- KBaAs (space group P63/mmc), (20-21) surface: ML-r2SCAN+rVV10 E_vac − E_VBM 2.38 eV
- Na3Ni2SbO6 (space group C2/m), (131) surface: ML-r²SCAN E_vac − E_VBM 4.33 eV
- Ga3Br2O (space group C2/m), (201) surface: ML-r2SCAN+rVV10 E_vac − E_VBM 5.51 eV
- tetragonal Cs3PTe3(312) slab (space group I-4): ML-r2SCAN+rVV10 E_vac − E_VBM 3.62 eV
- orthorhombic Y3AlS6(110) slab (space group Cmc2_1): ML-r²SCAN E_vac − E_VBM 5.75 eV
- GaBi2PSeO9 (space group I222), (001) surface: ML-r²SCAN E_vac − E_VBM 6.71 eV
- trigonal PbTiTeO6(0001) slab (space group P-31c): ML-r²SCAN E_vac − E_VBM 5.83 eV
- tetragonal MnFeSe2(110) slab (space group I-42d): ML-r2SCAN+rVV10 E_vac − E_VBM 5.24 eV
- orthorhombic Sr5NbN5(010) slab (space group Pbcm): ML-r2SCAN+rVV10 E_vac − E_VBM 2.15 eV
- trigonal Cs3Ba3Ti3V3N4O24(10-10) slab (space group P31m): ML-r²SCAN E_vac − E_VBM 5.04 eV
- rhombohedral Cs6PbBr8(2-1-13) slab (space group R-3): ML-r2SCAN+rVV10 E_vac − E_VBM 5.54 eV
- monoclinic Co5Ge3C2S15(22-1) slab (space group Cc): ML-r2SCAN+rVV10 E_vac − E_VBM 5.48 eV
- orthorhombic SrZnOSe(101) slab (space group Pnma): ML-r2SCAN+rVV10 E_vac − E_VBM 4.78 eV
- Sn2TaO6 (space group C2), (110) surface: ML-r2SCAN+rVV10 E_vac − E_VBM 6.10 eV
- Pb6O(BO3)3Br (space group Pbcm), (120) surface: ML-r2SCAN+rVV10 E_vac − E_VBM 5.43 eV
- rhombohedral BeTe(0001) slab (space group R-3m): ML-r2SCAN+rVV10 E_vac − E_VBM 5.42 eV